Estimated by a model fitted to DFT

[ML-predicted HSE06] HfO2 [Pca21], Na on Hf's site next to Zr on Hf's site: pairing energy (energy released on pairing) for Na_Hf• + Zr_Hf× → (Na_Hf-Zr_Hf)• = 0 eV
[surrogate HSE06] alpha-Al2O3 [R-3c], W on Al's site next to Zn on Al's site: pairing energy (energy released on pairing) for W_Al••• + Zn_Al′ → (W_Al-Zn_Al)•• = 1.44 eV
[estimated HSE06] 4H-carborundum, Cu_i-Hf_C complex (remark: shallow levels aren't counted): charge-state transition level (3+/2+) referenced to the VBM = 0.38 eV